Within ML-r²SCAN, BiGa7Si8O28 (space group P1) is found to have a static dielectric constant of 9.3.